Surrogate-model predictions

estimated r²SCAN+rVV10 predicts that cubic RuGe(100) on a tetragonal Ca₂ZnN₂(001) substrate has a work of separation of 1.86 J/m². estimated r²SCAN+rVV10 gives rhombohedral NiS(02-21) on a rhombohedral KLuS₂(10-14) substrate (remark: this method failed a lab check: work of separation) a work of separation of 0.66 J/m². estimated r²SCAN+rVV10 predicts that D022 NbGa₃(101) on an orthorhombic ScGe(001) substrate has a work of separation of 2.2 J/m². estimated r²SCAN+rVV10 gives tetragonal Nb₄N₅(001) on a P-AuBr(001) substrate (remark: this method failed a lab check: work of separation) a work of separation of 0.66 J/m². estimated r²SCAN+rVV10 gives orthorhombic CaNb₂O₄(100) on a tetragonal SnO(001) substrate a work of separation of 0.8 J/m². estimated r²SCAN+rVV10 gives tetragonal FePt(001) on an orthorhombic KNbO₃(100) substrate (remark: this method failed a lab check: work of separation) a work of separation of 0.1 J/m². estimated r²SCAN+rVV10 gives WC-type ZrTe(10-11) on a monoclinic Lu₂WO₆(001) substrate (remark: this method failed a lab check: work of separation) a work of separation of 2.23 J/m². estimated r²SCAN+rVV10 gives Pnma Ni2Ge(001) on P63/mmc Na3Sb(0001) (remark: this method failed a lab check: work of separation) a work of separation of 1.3 J/m². estimated r²SCAN+rVV10 predicts that hexagonal YGa₂(0001) on a tetragonal Hf₂Si(211) substrate has a work of separation of 2.89 J/m². estimated r²SCAN+rVV10 gives orthorhombic Cr₃C₂(001) on a L12 VRh₃(100) substrate a work of separation of 5.84 J/m². estimated r²SCAN+rVV10 gives triclinic HfZrO₄(001) [baddeleyite (001)] on a monoclinic ScNbO₄(110) substrate a work of separation of 1.64 J/m². estimated r²SCAN+rVV10 predicts that rock-salt ThP(100) on an A15 Nb₃Te(100) substrate has a work of separation of 2.25 J/m². estimated r²SCAN+rVV10 gives tetragonal TeO₂(100) on a Ruddlesden-Popper Ba₂ZrS₄(001) substrate a work of separation of 0.7 J/m². estimated r²SCAN+rVV10 gives orthorhombic YGe(010) on a cubic ZnGa₂O₄(110) substrate (remark: this method failed a lab check: work of separation) a work of separation of 1.86 J/m². estimated r²SCAN+rVV10 predicts that F-43m ZnS(110) on Pnma GdGaO3(110) has a work of separation of 0.69 J/m². estimated r²SCAN+rVV10 predicts that Fm-3m Co(110) on Cmc21 Ge2ON2(010) (remark: this method failed a lab check: work of separation) has a work of separation of 2.5 J/m².